## Cu(111) on Ni2B(101) (CuAl2 structure)
ML-r2SCAN+rVV10 results
remark: this method failed a lab check
work of separation: 3.72 J/m²

## Na(110) on ReO3(110) (rhenium trioxide structure)
ML-r2SCAN+rVV10 results
remark: this method failed a lab check
work of separation: 2.07 J/m²

## Pt-terminated delafossite-type PtCoO2 (0001)/TiN (001) interface
ML-r2SCAN+rVV10 results
remark: this method failed a lab check
work of separation: 4.05 J/m²

## Mo-terminated tungsten carbide-type MoC (0001)/Pb (111) interface
ML-r2SCAN+rVV10 results
remark: this method failed a lab check
work of separation: 2.41 J/m²

## Fe(110) on Na2O(110) (antifluorite structure)
ML-r2SCAN+rVV10 results
remark: this method failed a lab check
work of separation: 1.48 J/m²

## rhombohedral perovskite-type LaAlO3 (10−10)/Bi (0001) interface
ML-r2SCAN+rVV10 results
remark: this method failed a lab check
work of separation: 0.35 J/m²

## C (001) (diamond type)/Pd (111) interface
ML-r2SCAN+rVV10 results
remark: this method failed a lab check
work of separation: 3.64 J/m²

## ZrO2 (001) (tetragonal zirconia type)/Cu (111) interface
ML-r2SCAN+rVV10 results
remark: this method failed a lab check
work of separation: 0.88 J/m²

## Al(001) on C-ended MoC(0001) (tungsten carbide structure)
ML-r2SCAN+rVV10 results
remark: this method failed a lab check
work of separation: 5.36 J/m²

## fluorite-type CaF2 (110)/Ga (010) interface
ML-r2SCAN+rVV10 results
remark: this method failed a lab check
work of separation: 0.37 J/m²

## Hf-terminated orthorhombic perovskite-type SrHfO3 (101)/Al3Sc (111) interface
ML-r2SCAN+rVV10 results
remark: this method failed a lab check
work of separation: 1.35 J/m²

## B-type pentoxide-type Nb2O5 (100)/Pd (111) interface
ML-r2SCAN+rVV10 results
remark: this method failed a lab check
work of separation: 1.06 J/m²